Predictions of a model fitted to DFT for materials that may not exist (not simulated directly):

We ran ML-G0W0 with spin-orbit coupling on Sr2Ti7SnIr7S7 in P-1 and found that its estimated band gap is 0.5 eV.